Machine-learning estimates, not calculations

With estimated r2SCAN+rVV10, we obtain for Pnnm PtGe2(110) on I-43d Y2C3(110) a work per unit area to separate the interface into two free surfaces of 2.1 J/m². Calculations on I4/mmm Na2HgO2(001) on F-43m CdS(110) with estimated r2SCAN+rVV10 yield a work per unit area to separate the interface into two free surfaces of 0.35 J/m². With estimated r2SCAN+rVV10, we obtain for Pm-3m Pd3Sn(111) on I4/mmm Ba2SnO4(001) (remark: this method failed a lab check: work of separation) a work per unit area to separate the interface into two free surfaces of 0.72 J/m². With estimated r2SCAN+rVV10, we obtain for cubic niobium-tin (111) on rhombohedral antimony (0001) a work per unit area to separate the interface into two free surfaces of 2.2 J/m². With estimated r2SCAN+rVV10, we obtain for cubic vanadium nitride (100) on orthorhombic barium indate (100) (remark: this method failed a lab check: work of separation) a work per unit area to separate the interface into two free surfaces of 2.07 J/m². With estimated r2SCAN+rVV10, we obtain for cubic zinc telluride (100) on half-Heusler LiAlSi (110) a work per unit area to separate the interface into two free surfaces of 0.68 J/m². Calculations on cubic lanthanum monoselenide (100) on B2 LiTl (100) with estimated r2SCAN+rVV10 yield a work per unit area to separate the interface into two free surfaces of 0.95 J/m². Calculations on P63/mmc Be(0001) on P4/nmm PaAs2(001) with estimated r2SCAN+rVV10 yield a work per unit area to separate the interface into two free surfaces of 1.61 J/m². Calculations on perovskite Ti3AlN (110) on zinc-blende silver iodide (110) with estimated r2SCAN+rVV10 (remark: this method failed a lab check: work of separation) yield a work per unit area to separate the interface into two free surfaces of 1.88 J/m². Calculations on hexagonal aluminum diboride (0001) on hexagonal beryllium oxide (0001)B with estimated r2SCAN+rVV10 (remark: this method failed a lab check: work of separation) yield a work per unit area to separate the interface into two free surfaces of 1.32 J/m². With estimated r2SCAN+rVV10, we obtain for cubic cobalt disilicide (110) on hexagonal tungsten mononitride (0001) a work per unit area to separate the interface into two free surfaces of 5.26 J/m². Calculations on rhombohedral Pd20Te7 (01-12) on CsCl-type TbMg (100) with estimated r2SCAN+rVV10 yield a work per unit area to separate the interface into two free surfaces of 3.38 J/m². Calculations on trigonal discandium carbide (0001) on antifluorite sodium oxide (111) with estimated r2SCAN+rVV10 (remark: this method failed a lab check: work of separation) yield a work per unit area to separate the interface into two free surfaces of 0.49 J/m². With estimated r2SCAN+rVV10, we obtain for F-43m GaAs(100) on Fm-3m K2Te(110) a work per unit area to separate the interface into two free surfaces of 0.73 J/m². Calculations on P21/c Pd7Se2(100) on Fm-3m K2Pt(111) with estimated r2SCAN+rVV10 (remark: this method failed a lab check: work of separation) yield a work per unit area to separate the interface into two free surfaces of 1.2 J/m². With estimated r2SCAN+rVV10, we obtain for tetragonal CuAu (101) on tetragonal Ta2Ni (110) a work per unit area to separate the interface into two free surfaces of 4.16 J/m². With estimated r2SCAN+rVV10, we obtain for rhombohedral RbYS2 (0001) on hexagonal cadmium sulfide (10-10) a work per unit area to separate the interface into two free surfaces of 0.31 J/m². Calculations on Pnma BaI2(001) on P21/m HfS3(001) with estimated r2SCAN+rVV10 yield a work per unit area to separate the interface into two free surfaces of 0.23 J/m². Calculations on orthorhombic niobium monoboride (010) on trigonal CaZn2As2 (10-11) with estimated r2SCAN+rVV10 (remark: this method failed a lab check: work of separation) yield a work per unit area to separate the interface into two free surfaces of 2.07 J/m². With estimated r2SCAN+rVV10, we obtain for cubic PdCu3 (100) on hexagonal Zr5Si3 (10-10) a work per unit area to separate the interface into two free surfaces of 3.93 J/m². Calculations on ferroelectric orthorhombic hafnium oxide (100) on C-type lutetium oxide (100) with estimated r2SCAN+rVV10 yield a work per unit area to separate the interface into two free surfaces of 2.32 J/m². Calculations on hexagonal Y5Ge3 (0001) on hexagonal Nb4AlC3 (0001) with estimated r2SCAN+rVV10 yield a work per unit area to separate the interface into two free surfaces of 3.31 J/m². Calculations on cubic holmium monotelluride (100) on orthorhombic CaTi2O4 (010) with estimated r2SCAN+rVV10 yield a work per unit area to separate the interface into two free surfaces of 1.5 J/m². With estimated r2SCAN+rVV10, we obtain for rhombohedral boron subarsenide (10-11) on scheelite-type SrZnF4 (112) a work per unit area to separate the interface into two free surfaces of 2.21 J/m².